Output of a DFT surrogate for possibly hypothetical materials (not simulated directly).

formula; space group; functional; result
Mg₃Sn₆Hg₃Ge₄Rh₂; Cmme; ML-DFT-r2SCAN; absorptive part ε2 of the complex permittivity for 633 nm light 30.5
InCrS₃; Cmc2₁; ML-r2SCAN+rVV10; effective electron mass in the c direction 2.72 m0